Estimates for ideal, clean interfaces

ML-predicted r2SCAN+rVV10 predicts that a film of orthorhombic Sr₂Nb₂O₇(010) on tetragonal PrSF(001) has a work of interfacial separation of 0.76 J m-2.
ML-predicted r2SCAN+rVV10 predicts that a film of hexagonal La(0001) on hexagonal Tc(0001) has a work of interfacial separation of 3.32 J m-2.
ML-predicted r2SCAN+rVV10 gives Pm-3n Nb3Au(110) on Cmc21 Gd3GaO6(110) (remark: this method failed a lab check: work of separation) a work of interfacial separation of 2.84 J m-2.
ML-predicted r2SCAN+rVV10 gives a film of L12 CuAu₃(100) on cubic Fe(110) a work of interfacial separation of 3.72 J m-2.
ML-predicted r2SCAN+rVV10 predicts that I4/mmm Pt2Si(101) on P4/mmm MnIr(112) has a work of interfacial separation of 3.45 J m-2.
ML-predicted r2SCAN+rVV10 gives Fm-3m Pt(100) on P6/mmm HfB2(11-20) a work of interfacial separation of 5.55 J m-2.
ML-predicted r2SCAN+rVV10 gives a film of ε-Cu₁₅Si₄(100) on tetragonal NbAs(001) a work of interfacial separation of 3.86 J m-2.
ML-predicted r2SCAN+rVV10 gives Na(110) on InTaO4(−111) (wolframite structure) (remark: this method failed a lab check: a work of adhesion's change between two substrates) a work of separation (WoS) of 1.49 J m-2.
ML-predicted r2SCAN+rVV10 gives a film of cubic LuS(100) on tetragonal CuInS₂(101) (remark: this method failed a lab check: work of separation) a work of interfacial separation of 1.63 J m-2.
ML-predicted r2SCAN+rVV10 gives the Li₂O(111) (antifluorite type)–Ag(111) interface (remark: this method failed a lab check: a work of adhesion's change between two substrates) a work of separation (WoS) of 0.59 J m-2.
ML-predicted r2SCAN+rVV10 predicts that a film of rhombohedral SrNiF₆(11-20) on trirutile Bi₂MgO₆(110) has a work of interfacial separation of 0.44 J m-2.
ML-predicted r2SCAN+rVV10 gives the GeO₂(110) (rutile structure)–Cd(0001) interface (remark: this method failed a lab check: a work of adhesion's change between two substrates) a work of separation (WoS) of 0.7 J m-2.
ML-predicted r2SCAN+rVV10 gives a film of fergusonite GdNbO₄(110) on hexagonal AlN(10-10) a work of interfacial separation of 1.93 J m-2.
ML-predicted r2SCAN+rVV10 predicts that a film of cubic LaPt₂(100) on tetragonal Sr₂ZnN₂(001) (remark: this method failed a lab check: work of separation) has a work of interfacial separation of 1.85 J m-2.
ML-predicted r2SCAN+rVV10 predicts that a film of CsCl-type NdZn(111) on α-V₃S(101) has a work of interfacial separation of 2.93 J m-2.
ML-predicted r2SCAN+rVV10 gives a film of rock-salt NdSb(100) on tetragonal Zr₉S₂(001) a work of interfacial separation of 1.91 J m-2.